Crystal; Space group; System; Method; Remark; E_form (mid-gap Fermi level, growth conditions favoring the defect) [eV]
Mg1 Te3 Zn2; Cc; H_i; an ML model of the study of a defect (r²SCAN+rVV10, against HSE06's band edges); further charges may be stable; 1.86